At the ML-r2SCAN with HSE06 band edges level, Ta-site W in RbTaO3 [C2/m] (remark: further charges may be stable) shows a (0/+) defect level above the top of the valence band of 3.77 eV.